Estimated by a model fitted to DFT

Crystal & Space group & Case & Theory & Remark & Result \\
\hline
2H-MoS2 & - & complex of Hf on the Mo site and a P_S substitution & ML-HSE06 & shallow levels aren't counted & -1/-2 thermodynamic level (from VBM) 0.76 eV \\
diamond (C) & - & Be on C's site next to interstitial Li & ML-estimated HSE06 & shallow levels aren't counted & 0/-1 ionization level above the VBM 1.23 eV \\
wurtzite GaN & - & nearest-neighbor pair of a Ni_i interstitial and Sn replacing a Ga atom & ML-HSE06 & shallow levels aren't counted & +2/+1 level relative to the VBM 1.21 eV \\
SiGe, ordered as zinc blende (the real alloy is random) & - & In at a Si site paired with substitutional O on the Ge sublattice & ML-estimated HSE06 & shallow levels aren't counted & thermodynamic charge transition level (+1/0) from the valence band 0.6 eV \\
cubic Y2O3 & - & Be on the Y site next to substitutional S on the O sublattice & ML-predicted HSE06 & shallow levels aren't counted & ε(+3/+1) above the valence band maximum 1.79 eV \\
rhombohedral perovskite LaAlO3 & - & magnesium replacing a lanthanum atom beside carbon at a lanthanum site & estimated HSE06 & shallow levels aren't counted & +2/+1 level relative to the VBM 0.56 eV \\
anatase (TiO2) & - & nearest-neighbour configuration of Cu at a site normally held by Ti and one Ti atom in an interstitial position & estimated HSE06 & shallow levels aren't counted & +3/+2 level, VBM-referenced 1.22 eV \\
w-AlN & - & phosphorus on the nitrogen site paired with substitutional tellurium on the nitrogen sublattice & ML-predicted HSE06 & shallow levels aren't counted & thermodynamic charge transition level (0/-1) from the valence band 5.46 eV \\
BN & F-43m & Be_B-Na_B complex & ML-estimated HSE06 & shallow levels aren't counted & +1/0 level relative to the VBM 0.33 eV \\
HfSiO4 & I41/amd & one Cd atom in place of a host Hf atom and one Ge atom in place of a host Si atom side by side & ML-HSE06 & shallow levels aren't counted & -1/-2 level relative to the VBM 1.3 eV \\
Si-I & - & Bi_Si-Fe_i complex & ML-estimated HSE06 & shallow levels aren't counted & ε(+1/0) referenced to the valence band edge 1.05 eV \\
ferroelectric orthorhombic HfO2 & - & first-neighbour pair formed by the Si_Hf substitutional defect and one B atom in place of a host Hf atom & surrogate HSE06 & shallow levels aren't counted & transition level above valence band (-1/-3) 5.11 eV \\
InGaZnO4 & P2/m & one Cd atom in place of a host Zn atom and substitutional Li on the Ga site side by side, an ordered alloy & surrogate HSE06 & shallow levels aren't counted & +1/0 thermodynamic level (from VBM) 0.37 eV \\
beta-Ga2O3 & C2/m & nearest-neighbor pair of an extra, interstitial Fe atom and a Nb atom occupying a Ga site & ML-estimated HSE06 & shallow levels aren't counted & transition level above valence band (+3/+2) 2.19 eV \\
HfZrO4 & Pc & extra Li atom between lattice sites and one W atom in place of a host Hf atom on neighbouring sites, an ordered alloy & ML-predicted HSE06 & shallow levels aren't counted & transition level for +2/+1 relative to the VBM 3.34 eV \\
C-type Sc2O3 & - & Li interstitial as a nearest neighbour of Sn substituting for Sc & ML-estimated HSE06 & shallow levels aren't counted & +2/0 level, VBM-referenced 4.02 eV \\
bixbyite In2O3 & - & Hf on In's site next to Te on O's site & ML-HSE06 & shallow levels aren't counted & position of the +7/+5 level above the VBM 0.4 eV \\
zinc-blende AlAs & F-43m & one Ca atom in place of a host Al atom next to Na at a site normally held by Al & ML-estimated HSE06 & shallow levels aren't counted & -1/-2 thermodynamic level (from VBM) 0.84 eV \\
4H-SiC & - & nearest-neighbor pair of interstitial nickel and substitutional aluminum on the carbon sublattice & estimated HSE06 & shallow levels aren't counted & 0/-1 ionization level above the VBM 1.96 eV \\
zircon-type ZrSiO4 & - & B at a site normally held by Zr with an empty Si lattice site as its nearest neighbour & ML-HSE06 & shallow levels aren't counted & transition level above valence band (0/-1) 1.46 eV \\
zinc-blende ZnS & - & Ca_Zn-Ti_Zn pair & ML-estimated HSE06 & shallow levels aren't counted & transition level for +1/0 relative to the VBM 2.13 eV \\
alpha-BeO & - & complex of boron in place of one beryllium atom and molybdenum on the beryllium site & ML-HSE06 & shallow levels aren't counted & -4/-5 charge-state transition energy above the VBM 9.33 eV \\
hexagonal La2O3 & P-3m1 & Re at a site normally held by La with the La monovacancy as its nearest neighbour & estimated HSE06 & shallow levels aren't counted & -4/-5 level, VBM-referenced 5.04 eV \\
β-Si3N4 & P63/m & Re_Si-Zr_Si complex & ML-HSE06 & shallow levels aren't counted & location of ε(-1/-2) above the valence band edge 4.71 eV \\